Estimates for ideal, clean interfaces

ML-predicted r²SCAN+rVV10 run on Au(100)/BaZnO2(10-10) stack (remark: this method failed a lab check: work of separation) finished: interface separation energy = 1.16 J/m2
ML-predicted r²SCAN+rVV10 run on LiCoO2(10-14)/LaInO3(100) stack finished: interface separation energy = 1.28 J/m2
ML-predicted r²SCAN+rVV10 run on Fe3Al(100)/BiInO3(110) stack (remark: this method failed a lab check: work of separation) finished: interface separation energy = 1.89 J/m2
ML-predicted r²SCAN+rVV10 run on Ti3B4(001)/LaPt2(110) stack finished: interface separation energy = 3.32 J/m2
ML-predicted r²SCAN+rVV10 run on Immm Ti3B4(001) on P63/mmc Ti2AlN(10-10) finished: interface separation energy = 2.63 J/m2
ML-predicted r²SCAN+rVV10 run on Ru(10-11)/Ti6O(0001) stack finished: interface separation energy = 6.35 J/m2
ML-predicted r²SCAN+rVV10 run on Pd(100)/LaMg3(100) stack finished: interface separation energy = 3.9 J/m2
ML-predicted r²SCAN+rVV10 run on I4/mmm In(110) on Pm-3m Ba3SnO(100) finished: interface separation energy = 1.38 J/m2
ML-predicted r²SCAN+rVV10 run on NiSi2(111)/NiSb(10-10) stack finished: interface separation energy = 1.27 J/m2
ML-predicted r²SCAN+rVV10 run on SrTiO3(100)/BeTe(110) stack finished: interface separation energy = 0.49 J/m2
ML-predicted r²SCAN+rVV10 run on Os(0001) on MgAl2O4(001) (spinel structure) (remark: this method failed a lab check: a work of adhesion's change between two substrates) finished: work of interfacial separation per unit area = 0.9 J/m2
ML-predicted r²SCAN+rVV10 run on Pm-3m Sr3SnO(100) on P-3m1 Sb2Te(0001) finished: interface separation energy = 1.21 J/m2
ML-predicted r²SCAN+rVV10 run on YbIn(111)/hexagonal BN(0001) stack (remark: this method failed a lab check: work of separation) finished: interface separation energy = 0.48 J/m2
ML-predicted r²SCAN+rVV10 run on AgMg(110) on PbO(001) (litharge structure) (remark: this method failed a lab check: a work of adhesion's change between two substrates) finished: work of interfacial separation per unit area = 0.46 J/m2
ML-predicted r²SCAN+rVV10 run on Cr2AlC(10-10)/PtSb(10-11) stack finished: interface separation energy = 1.99 J/m2
ML-predicted r²SCAN+rVV10 run on I-42d ZnSiAs2(100) on I41/a SrMoO4(001) finished: interface separation energy = 0.33 J/m2